Estimates, from a fitted model

For each compound: ML-estimated Debye temperature θ_D [K]; ML-estimated heat of formation [eV per atom]; ML-estimated thermal conductivity [W/(m K)]; ML-estimated indentation hardness [gigapascals]
As12Ir4La | 326 -0.59 4.58 8.8
Dy2FeRu5Si2 | 332 -0.56 9.3 8.8
As2Cr2K | 230 -0.40 6.5 2.96
Pd3Ru | 352 0.07 63 1.25
CeW12 | 309 0.03 38.3 8.8
Bi2Zn3 | 158 -0.02 1.81 1.02
Eu5S3 | 206 -1.90 2.08 1.80
NiSiTa | 412 -0.65 10.1 11.1